# Values estimated by a neural network for possibly hypothetical materials (not first-principles results)

[ML-DFT-PBEsol] (210) LiMg2Pt surface (Fm-3m): surface energy = 1.13 J/m2
[ML-DFT-r2SCAN] amorphous Y37As37Sr26 oxide (remark: a learned potential made the glass): formation energy = -2.96 eV/atom
[ML-DFT-r2SCAN] Y3N (P63/mcm): formation energy = -0.88 eV/atom
[ML-r²SCAN+rVV10] Si2Se3 (P1), (011) surface: ionization energy = 5.81 eV